Estimates for ideal, clean interfaces

compound & functional & work of separation [J/m²] \\
\hline
CrB (010)/TbMg (100) stack & surrogate r2SCAN+rVV10 & 3.78 \\
Fm-3m TiC(100) on I4/mcm Hf2Ge(211) & surrogate r2SCAN+rVV10 & 2.94 \\